Values estimated by a neural network for materials that may not exist (not first-principles results).

## Al2BP3O12 (P6_3/m, no. 176)
ML-r²SCAN results
n-type DOS effective mass: 0.6 m0

## intermetallic CaYMg2Au4 (R-3m, no. 166)
ML-r²SCAN results
volume per atom: 21 Å³ per atom

## Ta2PtAl (P4/nmm)
ML-r²SCAN results
color coordinate L*: 79

## K3PaGe2O8 (P-3m1, no. 164)
ML-r2SCAN shifted to the HSE06 gap results
n (E ∥ c, λ = 589 nm): 1.8